Surrogate-model predictions

[surrogate r²SCAN+rVV10] Pm-3n V3Si(110) on P-3m1 HfTe2(0001): work of separation = 1.76 J/m²
[surrogate r²SCAN+rVV10] NiAl(110)/LiF(001) (remark: this method failed a lab check: a work of adhesion's change between two substrates): work of separation = 0.37 J/m²
[surrogate r²SCAN+rVV10] cubic ThSe(100) on cubic GaAs(110) (remark: this method failed a lab check: work of separation): work of separation = 1.2 J/m²
[surrogate r²SCAN+rVV10] Fm-3m Co(111) on Fm-3m NbC(100): work of separation = 3.25 J/m²
[surrogate r²SCAN+rVV10] monoclinic TiS3(10-1) on orthorhombic Ba2ZnAs2(010): work of separation = 0.7 J/m²
[surrogate r²SCAN+rVV10] hexagonal CaP(10-10) on tetragonal ThOS(001): work of separation = 0.88 J/m²
[surrogate r²SCAN+rVV10] P63mc MoN(11-20) on I4/mcm Nb5Si3(101): work of separation = 4.41 J/m²
[surrogate r²SCAN+rVV10] cubic DyH2(111) on orthorhombic Cu2CdSiS4(010) (remark: this method failed a lab check: work of separation): work of separation = 1.21 J/m²
[surrogate r²SCAN+rVV10] orthorhombic PtGe(001) on orthorhombic Ag2BaSnSe4(010) (remark: this method failed a lab check: work of separation): work of separation = 0.75 J/m²
[surrogate r²SCAN+rVV10] TaN(10-11) (P-6m2) on tetragonal In(110): work of separation = 2.76 J/m²
[surrogate r²SCAN+rVV10] Sr(001)/B-terminated ScB2(11−21) (remark: this method has passed no lab check, and failed one on pairs that react): work of separation = 2.3 J/m²
[surrogate r²SCAN+rVV10] hexagonal Tc(10-10) on cubic CoSi(110): work of separation = 4.27 J/m²